Surrogate-model predictions

We ran ML-r2SCAN+rVV10 on Ti2W8Se11S12 in P-3 and found that its modulus of elasticity is 70 GPa. We ran ML-r2SCAN+rVV10 on amorphous Y-B-P-O-N (cation ratio Y:B:P = 60:33:7, N/(N+O) = 0.64) (remark: a learned potential made the glass) and found that its average bond length is 2.137 Å. When AgPbBr4 in P21/c (at 300 K) is calculated with ML-r2SCAN+rVV10, the heat-capacity-weighted anharmonic linewidth (% of frequency) is 7.90. When Fe14CuSi in P222 is calculated with ML-r²SCAN, the bulk modulus (K) is 167 GPa. We ran ML-r²SCAN on WSr3Ni2S3 in P-1 and found that its predicted band gap in the presence of spin-orbit coupling is 0.00 eV. We ran ML-r2SCAN+rVV10 on amorphous Al0.42Nb0.39Y0.19Ox (remark: a learned potential made the glass) and found that its average cation coordination number is 5.48. When the face-centered cubic Al(100)/orthorhombic PtGe2(110) interface is calculated with ML-r2SCAN+rVV10, the contact potential V_c is -0.11 eV. We ran ML-r²SCAN on Ti2MoRh in Fm-3m and found that its bulk resistivity × electron mean free path is 8.2 ×10⁻¹⁶ Ω m².